Y₂Si₂O₇(110)–Be(0001) interface; ML-r²SCAN+rVV10 with HSE06 band edges; ΦBn: 2.50 eV